ML estimates for materials that may not exist (not first-principles results).

ML-r²SCAN run on B12LaMg in P4/mmm finished: plasma energy = 3.8 eV
ML-r2SCAN+rVV10 run on amorphous C46N28Zr26 at 2.971 g/cm³ (remark: a learned potential made the glass) finished: modulus of elasticity in tension = 318 GPa
ML-r²SCAN run on CaCuZnGa2 in I-4m2 finished: ΔHf = -0.4 eV/atom
ML-r²SCAN run on KTaGa3BiS8 in Cmc21 (remark: without LO-TO splitting) finished: highest-frequency Γ mode without LO–TO splitting = 409 cm^-1
ML-r²SCAN run on Sc2GeBi in Cmcm finished: plasma energy = 2.8 eV
ML-r2SCAN+rVV10 run on amorphous Bi46Mg33Pb21 oxide (remark: a learned potential made the glass) finished: density ρ = 7.3 g/cm³
ML-r2SCAN+rVV10 run on Y10H27C20NCl2O6 in P-1 finished: estimated bandgap energy = 2.3 eV
ML-r²SCAN run on YWN3 in R-3 finished: ΔHf = -1.1 eV/atom